Formula  Method  Remark  Mass per unit volume [g/cc]
Ti-Ca-Pb-N glass (23 at.% Ca, 10 at.% Pb and 6 at.% N, balance Ti)  ML-r2SCAN  a learned potential made the glass  4.15
AlSiBaON glass (19.1 at.% Al, 17.6 at.% Si, 3.2 at.% Ba, 46.3 at.% O and 13.8 at.% N)  ML-r2SCAN+rVV10  a learned potential made the glass  3.13
zinc gallium oxide glass (Ga/(Zn+Ga) = 0.32)  ML-r2SCAN+rVV10  a learned potential made the glass  5.36
amorphous Fe75B18Si7  ML-r2SCAN  a learned potential made the glass  7.13
Ta-Hf-B-Ni glass (27 at.% Hf, 9 at.% B and 5 at.% Ni, balance Ta)  ML-r2SCAN  a learned potential made the glass  14.76
HfAlON glass (32 at.% Hf, 8 at.% Al, 28.2 at.% O and 31.8 at.% N)  ML-r2SCAN+rVV10  a learned potential made the glass  9.09
amorphous Co36Fe19Ta34Nb11  ML-r2SCAN  a learned potential made the glass  12.23
YHfBiON glass (19.9 at.% Y, 15.5 at.% Hf, 4.4 at.% Bi, 45.8 at.% O and 14.5 at.% N)  ML-r2SCAN+rVV10  a learned potential made the glass  7.32
amorphous Sb61P9As9Te21  ML-r2SCAN+rVV10  a learned potential made the glass  5.87
Ge-Nb-Se glass (31 at.% Nb and 25 at.% Se, balance Ge)  ML-r2SCAN+rVV10  a learned potential made the glass  6.12
zinc tin gallium oxide glass (Sn/(Zn+Sn+Ga) = 0.38, Ga/(Zn+Sn+Ga) = 0.19)  ML-r2SCAN+rVV10  a learned potential made the glass  6.05
Se-As-Sb-Ga glass (28 at.% As, 12 at.% Sb and 8 at.% Ga, balance Se)  ML-r2SCAN+rVV10  a learned potential made the glass  4.78